crystal & symmetry & functional & abs. cross section per particle volume (small sphere in water, 400–700 nm) [μm²/μm³] \\
\hline
Sr2AsNbN & R3m & ML-r²SCAN+rVV10 & 14.8 \\
La3RhAg2In3 & P-62m & ML-DFT-r2SCAN & 18.5 \\
monoclinic Mg-Al-Sn compound Mg₄Al₃Sn₄ & P2/m, No. 10 & ML-DFT-r2SCAN & 7.38 \\
Y2Rh3GaSi4 & Pmn21 & ML-DFT-r2SCAN & 18.4 \\
BaAu2In2 & C2/m & ML-DFT-r2SCAN & 23.7 \\
ZnIn2As2 & P4/mbm & ML-DFT-r2SCAN & 9.4 \\
tetragonal PdPt₂ZnB (palladium platinum zinc boride) & P4/mmm, No. 123 & ML-DFT-r2SCAN & 15.0 \\
tetragonal BaPd₂Si₂ (barium palladium silicide) & I4/mmm, No. 139 & ML-DFT-r2SCAN & 31.3 \\
Ni3Sb2Te2 & P-1 & ML-r²SCAN+rVV10 & 16.8 \\
tetragonal Mg-Ta-Pt compound MgTa₂Pt₃ & P4/mmm, No. 123 & ML-DFT-r2SCAN & 16.3 \\
orthorhombic Mg-Ir-Cu compound MgIrCu & Imma, No. 74 & ML-DFT-r2SCAN & 16.3 \\
tetragonal Y₂IrPd₃Ge₄ (yttrium iridium palladium germanide) & P4mm, No. 99 & ML-DFT-r2SCAN & 24.5 \\
monoclinic Sr₈Cu₂N₃ (strontium copper nitride) & C2/m, No. 12 & ML-DFT-r2SCAN & 23.3 \\
tetragonal Pt₁₈SnGa₂Al₂Mg & P4/mmm, No. 123 & ML-DFT-r2SCAN & 9.4 \\
cubic Ta-Nb-W compound TaNbW₂ & Fm-3m, No. 225 & ML-DFT-r2SCAN & 12.9 \\
orthorhombic Ag₃SSe₄ & Amm2, No. 38 & ML-DFT-r2SCAN & 14.9 \\